Learned estimates of DFT results for real and hypothetical materials (not calculations):

[ML-r²SCAN] BeAl2SiAs4 (I-4, no. 82): predicted E_g = 1.44 eV
[ML-r²SCAN] ThNi2H6(11-21) slab (P6/mmm, no. 191): OH adsorption energy (r2SCAN) = -1.46 eV